Calculated results with some random noise added

wurtzite gallium nitride (P63mc), P hopping between interstitial positions, q = +3 | approximate r2SCAN | barrier to migration along the (0 0 1) plane 0.75 eV
tetragonal tin monoxide (P4/nmm), Ta hopping between interstitial positions, q = +3 | approximate r2SCAN (remark: r2SCAN's barrier changed by +0.70 eV from the smaller supercell to the larger, so it may not be converged in the cell's size) | barrier to migration along the (0 0 1) plane 2.33 eV
TiO2 (P42/mnm), Zr migration by the interstitial mechanism, rutile, charge +4 | approximate r2SCAN (remark: In r2SCAN a form with the displaced host atom further from the guest, or the host further rearranged, lies up to 0.5 eV below the lowest compact form) | migration energy (Em) parallel to [0 0 1] 1.36 eV
garnet YAG (Ia-3d), Mo hopping between interstitial positions, q = +2, unpaired electrons: 2 | approximate r2SCAN | migration energy (Em) for three-dimensional transport 0.94 eV